# Machine-learning estimates for materials that may not exist

compound & functional & remark & result \\
\hline
β-Al$_{2}$O$_{3}$/β-In$_{0.5}$Al$_{1.5}$O$_{3}$ heterojunction, strained to β-Ga$_{2}$O$_{3}$ (010) & an ML model of a dielectric-dependent hybrid + SOC & this method failed a lab check & band offset VBM(β-Al$_{2}$O$_{3}$) − VBM(β-Al$_{1.5}$In$_{0.5}$O$_{3}$) 0.12 eV \\
KNbO$_{3}$/CaZrO$_{3}$ heterojunction, strained to CaZrO$_{3}$ (001) & an ML model of a dielectric-dependent hybrid + SOC & this method failed a lab check & band offset VBM(KNbO$_{3}$) − VBM(CaZrO$_{3}$) 0.57 eV \\
KNb$_{0.5}$Ta$_{0.5}$O$_{3}$/SrHf$_{0.5}$Zr$_{0.5}$O$_{3}$ heterojunction, strained to La$_{0.5}$Bi$_{0.5}$GaO$_{3}$ (001) & an ML model of a dielectric-dependent hybrid + SOC & this method failed a lab check & band offset VBM(KTa$_{0.5}$Nb$_{0.5}$O$_{3}$) − VBM(SrZr$_{0.5}$Hf$_{0.5}$O$_{3}$) 0.19 eV \\
SrSnO$_{3}$/Y$_{0.5}$La$_{0.5}$LuO$_{3}$ heterojunction, strained to Ba$_{0.5}$Ca$_{0.5}$ZrO$_{3}$ (001) & an ML model of a dielectric-dependent hybrid + SOC & this method failed a lab check & band offset VBM(SrSnO$_{3}$) − VBM(La$_{0.5}$Y$_{0.5}$LuO$_{3}$) -1.04 eV \\
β-Al$_{0.25}$In$_{0.25}$Ga$_{1.5}$O$_{3}$/β-Ga$_{1.25}$Al$_{0.75}$O$_{3}$ heterojunction, strained to β-Al$_{0.25}$Ga$_{1.75}$O$_{3}$ (010) & an ML model of a dielectric-dependent hybrid + SOC & this method failed a lab check & band offset VBM(β-Al$_{0.25}$In$_{0.25}$Ga$_{1.5}$O$_{3}$) − VBM(β-Al$_{0.75}$Ga$_{1.25}$O$_{3}$) 0.00 eV \\
Ba$_{0.5}$Sr$_{0.5}$Hf$_{0.5}$Ti$_{0.5}$O$_{3}$/CaTiO$_{3}$ heterojunction, strained to SrTiO$_{3}$ (001) & an ML model of a dielectric-dependent hybrid + SOC & this method failed a lab check & band offset VBM(Ba$_{0.5}$Sr$_{0.5}$Hf$_{0.5}$Ti$_{0.5}$O$_{3}$) − VBM(CaTiO$_{3}$) -0.21 eV \\
AgNbO$_{3}$/BiLuO$_{3}$ heterojunction, strained to LaGaO$_{3}$ (001) & an ML model of a dielectric-dependent hybrid + SOC & this method failed a lab check & band offset VBM(AgNbO$_{3}$) − VBM(BiLuO$_{3}$) -0.33 eV \\
PbGe$_{0.75}$Ti$_{0.25}$O$_{3}$/BaSnO$_{3}$ heterojunction, strained to Ba$_{0.5}$Ca$_{0.5}$Zr$_{0.5}$Hf$_{0.5}$O$_{3}$ (001) & an ML model of a dielectric-dependent hybrid + SOC & this method failed a lab check & band offset VBM(PbTi$_{0.25}$Ge$_{0.75}$O$_{3}$) − VBM(BaSnO$_{3}$) 1.30 eV \\